Machine-learning estimates for materials that may not exist

We ran ML-HSE06 + spin-orbit coupling on AlAs/In0.125Al0.875P on Ge(110) (remark: this method failed a lab check) and found that its valence band offset ΔEv (positive if lower in In0.125Al0.875P) is 0.33 eV.
We ran ML-r2SCAN+U on BaMgVF6 (space group C2) and found that its E_form is -3.65 eV atom⁻¹.
We ran ML-HSE06 + spin-orbit coupling on Si0.625Ge0.3125Sn0.0625/SiGe (34.375% Ge) grown on Si0.25Ge0.75(001) (remark: this method failed a lab check) and found that its conduction band offset ΔEc (positive if lower in Si0.625Ge0.3125Sn0.0625) is -0.12 eV.
When the Sr2CuLuO3S (101) surface (space group P4/nmm) (from the bulk band edges) is calculated with ML-DFT (r2SCAN), the ionization potential (IP) is 3.25 eV.